Learned estimates of DFT results (not first-principles results)

## LiTaBiPO7 in C2/c
ML-r2SCAN shifted to the HSE06 gap results
predicted excess of the optical onset over the energy gap: 0.306 eV

## Ac4Al3CrO12 in P4/mmm
ML-HSE06 hybrid DFT results
sub-gap reflectivity R: 0.119

## Mg14VGe in I4_1/a
ML-r2SCAN meta-GGA results
density of states at the Fermi energy: 0.360 per eV per atom

## Sc6InGaB2 in P6_3/mmc
ML-r2SCAN meta-GGA results
interband part of Im ε(ω) at a photon energy of 1.25 eV: 24.7